Estimated by a model fitted to DFT

Calculations on InP(110) on a Th3P4(110) substrate with estimated r2SCAN+rVV10 yield a work of separation of 1.3 J/m².

With estimated r2SCAN+rVV10, we obtain for TiAl-terminated antiperovskite-type Ti3AlC(111) with a Re(0001) overlayer (remark: this method has passed no lab check, and failed one on pairs that react) a work of separation of 5.19 J/m².

Calculations on Li(110) on a Ba2CaWO6(112) substrate with estimated r2SCAN+rVV10 (remark: this method failed a lab check: work of separation) yield a work of separation of 1.55 J/m².

With estimated r2SCAN+rVV10, we obtain for NbIr3(100) on an AgScSe2(10-10) substrate (remark: this method failed a lab check: work of separation) a work of separation of 2.59 J/m².

With estimated r2SCAN+rVV10, we obtain for TiN(100) on a PrPt2(100) substrate a work of separation of 1.84 J/m².

With estimated r2SCAN+rVV10, we obtain for Ir2Si(001) on a NiSi(011) substrate a work of separation of 3.46 J/m².

With estimated r2SCAN+rVV10, we obtain for TiAl3(101) on a TaRuSb(110) substrate (remark: this method failed a lab check: work of separation) a work of separation of 3.02 J/m².

Calculations on ZnSnP2(110) on a SrCN2(11-20) substrate with estimated r2SCAN+rVV10 yield a work of separation of 0.81 J/m².

With estimated r2SCAN+rVV10, we obtain for V-terminated A15-type V3Si(111) with a Cr(110) overlayer (remark: this method has passed no lab check, and failed one on pairs that react) a work of separation of 4.14 J/m².

Calculations on LuMg(100) on an YbIn(110) substrate with estimated r2SCAN+rVV10 yield a work of separation of 2.1 J/m².

With estimated r2SCAN+rVV10, we obtain for Al(111) on NaTaO3(001) (orthorhombic perovskite structure) (remark: this method failed a lab check: a work of adhesion's change between two substrates) a work of separation of 0.96 J/m².

With estimated r2SCAN+rVV10, we obtain for TaN(11-20) [P-6m2] on a ferroelectric orthorhombic ZrO2(110) substrate (remark: this method failed a lab check: work of separation) a work of separation of 3.29 J/m².